Approximate values from a learned model for materials that may not exist (not simulated directly).

ML-DFT-r2SCAN run on a-SiO2-Al2O3-GeO2 (22.7 mol% Al2O3 and 20.9 mol% GeO2, balance SiO2) (remark: a learned potential made the glass) finished: ε(0) = 5.4
ML-DFT-r2SCAN run on Cu3Au2 (space group P4/m), (121) surface finished: ΔE_O* (r2SCAN) = 0.8 eV
ML-r2SCAN+rVV10 run on 2L-RhTeCl (remark: this method failed a lab check) finished: work of separation W_sep = 0.29 J m-2
ML-DFT-r2SCAN run on Sc2Pt/ZnO(10-10) contact finished: interfacial energy = -4.7 J m-2